{"formula": "orthorhombic Ag₅SbS₄(010)/orthorhombic LaGaO₃(100)", "xc": "ML-r2SCAN+rVV10", "remark": "this method failed a lab check", "work of separation [J/m^2]": 0.85}
{"formula": "Sc₅Pb₃–InGaP₂(110) interface", "xc": "ML-r2SCAN with HSE06 band edges", "remark": "this method failed a lab check", "ΦBn [eV]": 0.68}
{"formula": "copper mercury iron sulfide (Cu₂HgFeS₄)", "sg": "No. 31", "case": "Cu_Hg + Hg_Cu antisite pair, charge: 0", "xc": "ML-r2SCAN meta-GGA", "site-exchange energy for two neighboring atoms [eV]": 0.20}
{"formula": "As–Se–S glass (31 at.% As, 12 at.% Se and 57 at.% S)", "xc": "ML-r2SCAN+D3", "remark": "a learned potential made the glass", "estimated Eg excluding tail states [eV]": 1.99}